Estimated by a model fitted to DFT

Crystal	Functional	Remark	Ideal work of separation [J/m²]
orthorhombic BaAg2(121) grown on rhombohedral LaCuO2(01-12)	surrogate r²SCAN+rVV10	this method failed a lab check: work of separation	0.9
platinum(111) on top of cuprous oxide (111) (cuprite structure)	surrogate r²SCAN+rVV10	this method failed a lab check: a work of adhesion's change between two substrates	2.3
orthorhombic palladium monogermanide (011) grown on hexagonal strontium(0001)	surrogate r²SCAN+rVV10	-	2.2
I4/mcm Ta2Si(112) on P21/m TiS3(001)	surrogate r²SCAN+rVV10	this method failed a lab check: work of separation	3.3
P63/mmc Nb4AlC3(0001) on R-3m Sr3V2O8(0001)	surrogate r²SCAN+rVV10	this method failed a lab check: work of separation	1
cubic Ir3Ge7(110) grown on tetragonal TaRu(101)	surrogate r²SCAN+rVV10	-	3.5
P6/mmm LaGa2(10-11) on Fd-3m Si(100)	surrogate r²SCAN+rVV10	this method failed a lab check: work of separation	1.9
hexagonal sodium antimonide (0001) grown on tetragonal cadmium diarsenide (100)	surrogate r²SCAN+rVV10	-	1